Task: estimate the ML-DFT-r2SCAN result for Mn3Pt4Sr (I4/mmm).
Answer: stiffness coefficient c13 95 GPa

Q: What does ML-DFT-r2SCAN give for La2CoZn3Sb4 (P-4m2)?
A: The stiffness coefficient c13 is 50 GPa.

Task: estimate the ML-r2SCAN+rVV10 result for C9H12Cu2Bi8O3 (P-1).
Answer: stiffness coefficient c13 17 GPa

Task: estimate the ML-DFT-r2SCAN result for MgNiFe2In (P4/mmm).
Answer: stiffness coefficient c13 75 GPa

Task: estimate the ML-DFT-r2SCAN result for Au5Pt4Ga (P4/mmm).
Answer: stiffness coefficient c13 171 GPa

Task: estimate the ML-DFT-r2SCAN result for Pt2AlGe (C2/m).
Answer: stiffness coefficient c13 112 GPa

Q: What does ML-DFT-r2SCAN give for Ca3MnZn8In8Ag2 (I4/mmm)?
A: The stiffness coefficient c13 is 44 GPa.

Q: What does ML-DFT-r2SCAN give for Pd2GaGe (Cmmm)?
A: The stiffness coefficient c13 is 104 GPa.

Q: What does ML-DFT-r2SCAN give for Hf4C2PSe (P-6m2)?
A: The stiffness coefficient c13 is 109 GPa.

Task: estimate the ML-DFT-r2SCAN result for CaCuPtSi2 (I-4m2).
Answer: stiffness coefficient c13 94 GPa

Q: What does ML-DFT-r2SCAN give for La2Y8InNi12 (P6/mmm)?
A: The stiffness coefficient c13 is 61 GPa.

Q: What does ML-r2SCAN+rVV10 give for MnP4S7 (C2/m)?
A: The stiffness coefficient c13 is 9 GPa.

Task: estimate the ML-r2SCAN+rVV10 result for B8H7EuO9S (P-1).
Answer: stiffness coefficient c13 18 GPa

Q: What does ML-DFT-r2SCAN give for HfZr13Al6NO (C2)?
A: The stiffness coefficient c13 is 71 GPa.

Q: What does ML-DFT-r2SCAN give for K2Cu3(SO3)4 (P-1)?
A: The stiffness coefficient c13 is 20 GPa.

Task: estimate the ML-DFT-r2SCAN result for Ta2ZnB6 (P6/mmm).
Answer: stiffness coefficient c13 132 GPa

Task: estimate the ML-r2SCAN+U and HSE06 result for BaNbSi4O11 (Pna2_1).
Answer: stiffness coefficient c13 33 GPa

Task: estimate the ML-r2SCAN+rVV10 result for Ba2SmLaTe5 (Cmc2_1).
Answer: stiffness coefficient c13 25 GPa

Task: estimate the ML-DFT-r2SCAN result for La2Au4InAl3 (P-4m2).
Answer: stiffness coefficient c13 84 GPa

Task: estimate the ML-DFT-r2SCAN result for Mo2AuGa (P-62m).
Answer: stiffness coefficient c13 136 GPa

Q: What does ML-DFT-r2SCAN give for La2PtO2 (I4/mmm)?
A: The stiffness coefficient c13 is 44 GPa.

Task: estimate the ML-DFT-r2SCAN result for Ca7In10 (R-3m).
Answer: stiffness coefficient c13 23 GPa

Q: What does ML-DFT-r2SCAN give for GaMoIr3Pd3 (C2/m)?
A: The stiffness coefficient c13 is 183 GPa.

Task: estimate the ML-DFT-r2SCAN result for NbYN2 (P6_3/mmc).
Answer: stiffness coefficient c13 130 GPa

Q: What does ML-r2SCAN+U give for Ca4CoO6 (R-3c)?
A: The stiffness coefficient c13 is 66 GPa.

Task: estimate the ML-DFT-r2SCAN result for Sr2GaO4 (I-42m).
Answer: stiffness coefficient c13 59 GPa

Task: estimate the ML-DFT-r2SCAN result for YPdGe2 (P1).
Answer: stiffness coefficient c13 72 GPa

Task: estimate the ML-DFT-r2SCAN result for Y2Ag4Al5 (Pnma).
Answer: stiffness coefficient c13 58 GPa

Q: What does ML-DFT-r2SCAN give for Ac2Hg2Sn3 (Cmmm)?
A: The stiffness coefficient c13 is 40 GPa.

Task: estimate the ML-DFT-r2SCAN result for LaMn6Rh6 (Imm2).
Answer: stiffness coefficient c13 95 GPa

Task: estimate the ML-DFT-r2SCAN result for Cr2Cu18NiSnSb2 (P4/mmm).
Answer: stiffness coefficient c13 115 GPa

Q: What does ML-DFT-r2SCAN give for Ta6NbRu2 (C2/m)?
A: The stiffness coefficient c13 is 168 GPa.